This document contains no calculations or measurements, only machine-learned estimates of what each named method would give. Some random noise has been added.

For the neutral-pair binding energy (positive when the pair is more stable than its separate neutral parts) of one Mo atom in an interstitial position in the first coordination shell of the Pt_i defect in zinc-blende BAs, estimated HSE06 yields 1.8 eV.
For a system consisting of Al(001) deposited over a sheet density of 9.9e14 Cl atoms per cm² on HfC(110) (rock salt structure) (remark: not checked against measurements), the estimated r2SCAN impurity-modified work of separation is about 0.73 J/m2.
The estimated HSE06 result for the defect-pair binding energy (all species neutral, positive for attraction) of substitutional Ni on the Te site directly beside N on the Mo sublattice in monolayer MoTe2 is 1.9 eV.
Within the estimated r2SCAN approximation, the relaxed separation work (lower of the values for leaving the impurity on the film or on the substrate) for Y2O3(110) (bixbyite structure) coated with Cr(110), with S at an areal density of 3.8 nm^-2 at the boundary (remark: not checked against measurements) takes the value 0.60 J/m².
In the case of Ag(111) bonded to MoB2(01-12) (rhombohedral MoB2 structure) with H at a dose of 5.8e14 cm^-2 in between (remark: not checked against measurements), the relaxed film-substrate work of separation from estimated r2SCAN is about 0.8 J/m².
The neutral-pair binding energy for germanium containing the S_i defect and one Ru atom in place of a host Ge atom as nearest neighbours, according to estimated HSE06, is 1.25 eV.
Estimated HSE06 binding energy (separated minus paired, all defects neutral) for N at a site normally held by O directly beside Cd occupying one La site in rhombohedral LaAlO3: 1.0 eV.
Entry for the Co(0001)/X2 oxyorthosilicate-type Y2SiO5(-111) stack with H at a dose of 1.1e15 cm^-2 between the layers (remark: not checked against measurements): estimated r2SCAN impurity-modified work of separation = 0.67 J/m2.
Property: interstitial-to-cluster binding energy; system: Ru at an interstitial site added to the SbV complex in Si (Fd-3m) (remark: all defects neutral); estimated HSE06 value: 3.7 eV.
Here the total binding energy (fully separated minus clustered, neutral charge states throughout) for a vacancy whose nearest neighbours include one Ge and one B in Si is given by estimated HSE06 as about 1.45 eV.
When the nearest-neighbour configuration of an extra Li atom between lattice sites and P on the Si sublattice in Si (Fd-3m) is treated with estimated HSE06, the pair binding strength (energy by which the neutral pair lies below its separate neutral constituents) is 0.4 eV.
